All values below are estimates from a machine-learned model of what the named method would give, not calculations or measurements. Some random noise has been added.

This section concerns the C interstitial placed at the Sb (arsenic type)-on-SiGe(110) interface (remark: an idealized interface), whose bulk-to-interface segregation energy in ML-predicted DFT-r2SCAN is -1.3 eV.
This section concerns an interface between a-AlO1.29N0.14 and Si(001) containing the Ru_i defect (remark: an idealized interface; a learned potential made the glass), whose segregation energy in ML-predicted DFT-r2SCAN is about 0.6 eV.
Density functional theory with ML-predicted DFT-r2SCAN puts the segregation energy per dopant atom for a single Li interstitial where BaSi6 meets Si(001) (remark: an idealized interface) at about -0.5 eV.
The predicted segregation energy (dopant energy at the best interface site minus that inside the semiconductor) for Ag at an interstitial site at the SiGe(001) face beneath a layer of ScRh3 (remark: an idealized interface), using ML-predicted DFT-r2SCAN, is -2.2 eV.
Going by ML-predicted DFT-r2SCAN, the energy of segregation (dopant at the optimal interface site minus dopant in the semiconductor) for Au at an interstitial site sitting between the Sc5Si3 film and the SiGe(001) surface (remark: an idealized interface) should be -3.5 eV.
